Estimated by a model fitted to DFT

monoclinic HfO2 (P21/c), B on Hf's site next to interstitial Fe by estimated hybrid DFT (HSE06) → E_bind (> 0 is attractive) for Fermi level in the middle of the gap 1.8 eV